# Predictions of a model fitted to DFT for real and hypothetical materials (not first-principles results)

NiFe2Ga3 in Cmmm was studied in ML-r2SCAN meta-GGA, where its plasma frequency equals 3.26 eV. Within ML-r2SCAN meta-GGA, Mg1 Si3 Zn4 Zr2 in P-4m2, tetragonal is found to have a plasma frequency of 3.42 eV. Ga1 Zn7 in I4/mmm, tetragonal was studied in ML-r2SCAN meta-GGA, where its plasma frequency equals 9.90 eV. Ga7 Sr3 Zn2 in Ia-3, cubic was studied in ML-r2SCAN meta-GGA, where its plasma frequency equals 3.91 eV. Nb5In in Cmmm was studied in ML-r2SCAN meta-GGA, where its plasma frequency equals 4.13 eV. Within ML-r2SCAN meta-GGA, YCo4Sn4As2 in I-42m is found to have a plasma frequency of 2.48 eV. Sc5Ge4 in Pnma was studied in ML-r2SCAN, from the Fermi surface, where its mean plasma frequency equals 1.66 eV. Ge1 Hf4 P1 in P4/mcc, tetragonal was studied in ML-r2SCAN meta-GGA, where its plasma frequency equals 3.57 eV. Within ML-r2SCAN meta-GGA, Mn1 Mo3 Ta1 W1 in P3m1, trigonal is found to have a plasma frequency of 3.96 eV. Ca1 Cu2 Mg4 in Cmmm, orthorhombic was studied in ML-r2SCAN meta-GGA, where its plasma frequency equals 6.51 eV. Ca1 Cu1 Ga1 in Imma, orthorhombic was studied in ML-r2SCAN meta-GGA, where its plasma frequency equals 5.08 eV. Within ML-r2SCAN meta-GGA, Al2 Au1 Ti5 in I4/mmm, tetragonal is found to have a plasma frequency of 2.79 eV. Within ML-r2SCAN meta-GGA, Co9 Hf4 In1 Sc3 Y6 in P-3m1, trigonal is found to have a plasma frequency of 2.15 eV. Hf2 Sn1 Zr1 in P4/mmm, tetragonal was studied in ML-r2SCAN meta-GGA, where its plasma frequency equals 3.87 eV. Within ML-r2SCAN meta-GGA, Ba3 Ca4 Mg1 in P4/mmm, tetragonal is found to have a plasma frequency of 2.07 eV. Ag2 F1 O1 in Pmma, orthorhombic was studied in ML-r2SCAN meta-GGA, where its plasma frequency equals 2.42 eV.